Surrogate-model predictions

Q: What does ML-predicted r2SCAN+rVV10 give for Ag(001) on RhSi(001) (FeSi structure) (remark: this method has passed no lab check, and failed one on pairs that react)?
A: The work of separation W_sep is 2.12 J/m².

Q: What does ML-predicted r2SCAN+rVV10 give for the NbN (101̄0) [P6̄m2]/CaGa₄O₇ (100) [C2/c] interface (remark: this method failed a lab check: work of separation)?
A: The work of separation W_sep is 1.63 J/m².

Q: What does ML-predicted r2SCAN+rVV10 give for Pm-3m NdZn(110) on P-6m2 ZrTe(10-11)?
A: The work of separation W_sep is 2.15 J/m².

Q: What does ML-predicted r2SCAN+rVV10 give for the Zr₃Al₃C₅ (0001) [P6₃/mmc]/AlTi₄N₃ (0001) [P6₃/mmc] interface?
A: The work of separation W_sep is 3.85 J/m².

Q: What does ML-predicted r2SCAN+rVV10 give for the Ag₂SiO₃ (001) [P2₁2₁2₁]/K₂PdCl₄ (001) [P4/mmm] interface?
A: The work of separation W_sep is 0.83 J/m².

Q: What does ML-predicted r2SCAN+rVV10 give for the Mg (0001) [P6₃/mmc]/CuI (100) [F4̄3m] interface (remark: this method failed a lab check: work of separation)?
A: The work of separation W_sep is 0.51 J/m².

Q: What does ML-predicted r2SCAN+rVV10 give for Ni (001) bonded to Pd₂Si (101̄1) (Fe2P type) (remark: this method has passed no lab check, and failed one on pairs that react)?
A: The work of separation W_sep is 3.45 J/m².

Task: estimate the ML-predicted r2SCAN+rVV10 result for the SrSe (100) [Fm3̄m]/ScNiSb (110) [F4̄3m] interface.
Answer: work of separation W_sep 0.73 J/m²

Task: estimate the ML-predicted r2SCAN+rVV10 result for the SrZn₂As₂ (0001) [P3̄m1]/Ca₂AsI (0001) [R3̄m] interface.
Answer: work of separation W_sep 0.23 J/m²

Task: estimate the ML-predicted r2SCAN+rVV10 result for C2/m Ni3Sn4(100) on P-6m2 WC(10-10).
Answer: work of separation W_sep 3.28 J/m²

Q: What does ML-predicted r2SCAN+rVV10 give for Pm-3m TiRe(100) on Fm-3m NbN(100)?
A: The work of separation W_sep is 6.7 J/m².

Task: estimate the ML-predicted r2SCAN+rVV10 result for the Pt (100) [Fm3̄m]/Bi₂TeO₆ (110) [Cmce] interface (remark: this method failed a lab check: work of separation).
Answer: work of separation W_sep 1.92 J/m²

Task: estimate the ML-predicted r2SCAN+rVV10 result for the Ni₃C (101̄4) [R3̄c]/KBr (100) [Fm3̄m] interface (remark: this method failed a lab check: work of separation).
Answer: work of separation W_sep 0.76 J/m²

Task: estimate the ML-predicted r2SCAN+rVV10 result for the Zn (0001) [P6₃/mmc]/AgInS₂ (101) [I4̄2d] interface (remark: this method failed a lab check: work of separation).
Answer: work of separation W_sep 0.69 J/m²

Q: What does ML-predicted r2SCAN+rVV10 give for the RuP₂ (101) [Pnnm]/InN (112̄0) [P6₃mc] interface?
A: The work of separation W_sep is 2.73 J/m².

Q: What does ML-predicted r2SCAN+rVV10 give for the Re (0001) [P6₃/mmc]/GaAs (100) [F4̄3m] interface (remark: this method failed a lab check: work of separation)?
A: The work of separation W_sep is 2.87 J/m².

Q: What does ML-predicted r2SCAN+rVV10 give for CuAu (101) bonded to Sr-terminated SrSnO₃ (010) (orthorhombic perovskite type) (remark: this method failed a lab check: a work of adhesion's change between two substrates)?
A: The work of separation W_sep is 0.84 J/m².

Task: estimate the ML-predicted r2SCAN+rVV10 result for Pm-3m VIr3(111) on P63/mmc Ti2AlN(0001).
Answer: work of separation W_sep 5.99 J/m²

Task: estimate the ML-predicted r2SCAN+rVV10 result for the MoB (001) [I4₁/amd]/SiO₂ (110) [I4̄2d] interface (remark: this method failed a lab check: work of separation).
Answer: work of separation W_sep 1.68 J/m²

Task: estimate the ML-predicted r2SCAN+rVV10 result for Re (0001) bonded to RuO₂ (110) (rutile type) (remark: this method has passed no lab check, and failed one on pairs that react).
Answer: work of separation W_sep 3.23 J/m²

Q: What does ML-predicted r2SCAN+rVV10 give for I4/m Ti4O5(101) on Fm-3m PbSe(110) (remark: this method failed a lab check: work of separation)?
A: The work of separation W_sep is 1.66 J/m².

Task: estimate the ML-predicted r2SCAN+rVV10 result for the BaAg₅ (112̄1) [P6/mmm]/MoO₂ (010) [P2₁/c] interface.
Answer: work of separation W_sep 1.16 J/m²

Q: What does ML-predicted r2SCAN+rVV10 give for Cmcm BaPd(010) on P4/nmm NdOCl(001) (remark: this method failed a lab check: work of separation)?
A: The work of separation W_sep is 0.39 J/m².

Task: estimate the ML-predicted r2SCAN+rVV10 result for the BiI₃ (011̄2) [R3̄]/AlP (110) [F4̄3m] interface.
Answer: work of separation W_sep 0.45 J/m²